Task: estimate the ML-DFT (r2SCAN) result for ScCo on Si(001), with segregated S.
Answer: γ_int -0.32 J/m²

Q: What does ML-r2SCAN+rVV10 with HSE06 band edges give for Fd-3m SrPd2(110) on P-3m1 Ag2BaS2(0001) (remark: this method failed a lab check)?
A: The barrier height ΦBn is 0.21 eV.

Q: What does ML-HSE06 on a learned potential's paths give for Al vacancy migration in ordered Ga₀.₅Al₀.₅N (P3m1, trigonal) (ion charge: 3, path: the easiest)?
A: The migration energy is 2.38 eV.

Task: estimate the ML-DFT (PBEsol) result for MgCo₆Ge₆ (P6/mmm, hexagonal).
Answer: heat of formation -0.28 eV/atom

Q: What does ML-DFT (r2SCAN) give for Hf₂GaAu₃ (Amm2, orthorhombic)?
A: The G is 56 GPa.

Q: What does ML-DFT (r2SCAN) give for the crystalline HfWC₂/amorphous ZrO₂ interface (remark: a learned potential made the glass; this method failed a lab check)?
A: The effective metal work function is 3.90 eV.

Task: estimate the ML-DFT (r2SCAN) result for LaMg₁₁Pd (Fmm2, orthorhombic).
Answer: heat of formation -0.15 eV/atom

Q: What does ML-HSE06+SOC give for the interface of Zn₀.₅Cd₀.₅S with AlAs, coherently strained to (110)-oriented GaAs (remark: this method failed a lab check)?
A: The CBM of AlAs relative to Zn₀.₅Cd₀.₅S is 0.56 eV.

Q: What does ML-DFT (r2SCAN) give for a dilute Al solute in Mo (Im-3m)?
A: The impurity solution energy relative to its pure element is -0.65 eV.

Q: What does ML-r2SCAN+rVV10 give for Li₂CdSiS₄(110) surface (Pc, monoclinic)?
A: The surface energy per unit area is 0.49 J/m².

Task: estimate the ML-r2SCAN+rVV10 result for the (11-20) surface of Pb4GeTeS4 (R3m).
Answer: surface energy per unit area 0.45 J/m²

Q: What does ML-r2SCAN+rVV10 give for Be₆Cd₉Te₁₃Se₂ (P1̄, triclinic)?
A: The G is 19.4 GPa.